Estimates for ideal, clean interfaces

At the surrogate r²SCAN+rVV10 level, the MgBe2N2 (0001) [P-3m1]/BaZnO2 (0001) [P3121] interface shows an interfacial work of separation of 0.76 J m-2.
At the surrogate r²SCAN+rVV10 level, I4/mmm Bi2O2Se(112) on Fd-3m Ge(110) shows an interfacial work of separation of 0.92 J m-2.
At the surrogate r²SCAN+rVV10 level, Al(001) on LiGaO2(100) (β-NaFeO2 structure) (remark: this method failed a lab check: a work of adhesion's change between two substrates) shows an interfacial work of separation of 2.02 J m-2.
At the surrogate r²SCAN+rVV10 level, the Er (10-11) [P63/mmc]/HfB2 (0001) [P6/mmm] interface shows an interfacial work of separation of 4.72 J m-2.
At the surrogate r²SCAN+rVV10 level, the WN (0001) [P-6m2]/Cu6Sn5 (001) [C2/c] interface shows an interfacial work of separation of 3.75 J m-2.
According to surrogate r²SCAN+rVV10, the Hf5Te4 (110) [I4/m]/Ba3SiO5 (001) [I4/mcm] interface (remark: this method failed a lab check: work of separation) has an interfacial work of separation of 1.26 J m-2.
At the surrogate r²SCAN+rVV10 level, the Si (100) [Fd-3m]/CdF2 (111) [Fm-3m] interface shows an interfacial work of separation of 1.34 J m-2.
According to surrogate r²SCAN+rVV10, the VN (100) [Fm-3m]/ZrRu (100) [Pm-3m] interface has an interfacial work of separation of 3.43 J m-2.